Throughout this document, values are a machine-learned model's estimates of what the named functional would produce, not calculations or measurements. Some random noise has been added.

Note that the estimated r2SCAN+rVV10 relaxed separation work (lower of the values for leaving the impurity on the film or on the substrate) for a layer of CuAu(101) on a substrate of LaAlO3(10-10) (rhombohedral perovskite structure) with 5.0e14 atoms/cm² of O sandwiched between them (remark: this method failed a lab check: a work of adhesion's change between two substrates) is about 1.3 J/m2.
Estimated r2SCAN | a film of Sn(100) on β-YF3-type YF3(010) with B at a dose of 1.4e15 cm^-2 at the interface (remark: not checked against measurements) | film-substrate work of separation (including relaxation, with the impurity remaining on the surface where it is more stable) | 0.27 J/m2
Here the work of separation (relaxed separated slabs minus the joined interface, per unit area, with the impurity on its preferred side) for Fe(110) on rock salt-type TiN(001) with N at an areal density of 11.2 nm^-2 trapped beneath the film (remark: not checked against measurements) is given by estimated r2SCAN as about 1.5 J/m².
Using estimated r2SCAN+rVV10, we find that the relaxed interfacial work of separation for the Ru(0001)/rutile-type SnO2(110) boundary decorated with 2/3 ML of N (remark: this method failed a lab check: a work of adhesion's change between two substrates) is about 0.4 J/m².
